| formula | functional | remark | electron barrier [eV] |
|---|---|---|---|
| fcc Pt(110) contact on Ruddlesden-Popper Ca₃Ti₂O₇(100) | ML-r2SCAN+rVV10 with HSE06 band edges | this method failed a lab check | 0.99 |
| C49 ZrSi₂(001) contact on cubic Y₃Al₅O₁₂(110) | ML-r2SCAN+rVV10 with HSE06 band edges | this method failed a lab check | 1.97 |
| fcc Al(100) contact on rhombohedral KNdTe₂(0001) | ML-r2SCAN+rVV10 with HSE06 band edges | this method failed a lab check; 4f levels left out | 1.84 |
| I4/mmm TaNi2(001) on P63/mmc ScAl3C3(0001) | ML-r2SCAN+rVV10 with HSE06 band edges | this method failed a lab check | 0.70 |
| P63/mmc Re(10-10) on F-43m ZnSe(110) | ML-r2SCAN+rVV10 with HSE06 band edges | this method failed a lab check | 0.52 |
| hexagonal Zr₅Si₃(10-10) contact on β-ThCl₄(001) | ML-r2SCAN+rVV10 with HSE06 band edges | this method failed a lab check | 0.55 |
| rhombohedral Bi(01-12) contact on trigonal CaZn₂As₂(10-11), coincidence cell 3 | ML-r2SCAN+rVV10 with HSE06 band edges | this method failed a lab check | 1.16 |
| tetragonal Mo₂B(001) contact on trigonal SrMg₂N₂(0001) | ML-r2SCAN+rVV10 with HSE06 band edges | this method failed a lab check | 1.37 |
| P63/mmc NiSb(0001) on P63mc ZnS(0001)A [4H polytype] | ML-r2SCAN+rVV10 with HSE06 band edges | this method failed a lab check | 1.75 |
| hexagonal TaB₂(0001) contact on trigonal HfS₂(0001) | ML-r2SCAN+rVV10 with HSE06 band edges | this method failed a lab check | 0.22 |
| bcc Mo(110) contact on cubic MgSe(100) | ML-r2SCAN+rVV10 with HSE06 band edges | this method failed a lab check | -0.10 |
| tetragonal TiGa₃(001) contact on tetragonal Zr₃GeO₈(001) | ML-r2SCAN+rVV10 with HSE06 band edges | this method failed a lab check | 1.36 |
| P6/mmm ZrB2(0001) on C2/m Ca3V2O8(201) | ML-r2SCAN+rVV10 with HSE06 band edges | this method failed a lab check | 0.61 |
| tetragonal Ta₃B₂(100) contact on cubic GaSb(110) | ML-r2SCAN+rVV10 with HSE06 band edges | this method failed a lab check | 0.46 |
| tetragonal FePt(100) contact on orthorhombic Sr₂In₂O₅(100) | ML-r2SCAN+rVV10 with HSE06 band edges | this method failed a lab check | 0.80 |
| trigonal TiSe₂(0001) contact on tetragonal InGaSb₂(001) [zincblende (100)] | ML-r2SCAN+rVV10 with HSE06 band edges | this method failed a lab check | 0.41 |
| monoclinic Ta₂Se₃(10-1) contact on monoclinic HfS₃(001) | ML-r2SCAN+rVV10 with HSE06 band edges | this method failed a lab check | 0.27 |
| Fd-3m YRh2(111) on Pnma LaYO3(100) | ML-r2SCAN+rVV10 with HSE06 band edges | this method failed a lab check | 2.41 |
| Fm-3m HfN(100) on F-43m InAs(111)A | ML-r2SCAN+rVV10 with HSE06 band edges | this method failed a lab check | -0.31 |
| hexagonal Pt₂Si₃(10-10) contact on tetragonal ZnF₂(110) | ML-r2SCAN+rVV10 with HSE06 band edges | this method failed a lab check | 1.21 |
| I41/amd YSi2(101) on Fm-3m LiBr(110), fit 2 | ML-r2SCAN+rVV10 with HSE06 band edges | this method failed a lab check | 2.52 |
| hexagonal Ru₇B₃(11-20) contact on cubic MgAl₂O₄(110) | ML-r2SCAN+rVV10 with HSE06 band edges | this method failed a lab check | 3.51 |
| bcc Cs(110) contact on rhombohedral Cs₂O(0001) | ML-r2SCAN+rVV10 with HSE06 band edges | this method failed a lab check | 0.87 |
| Pnma Cr3C2(001) on P42/mnm MgH2(110), fit 4 | ML-r2SCAN+rVV10 with HSE06 band edges | this method failed a lab check | 1.37 |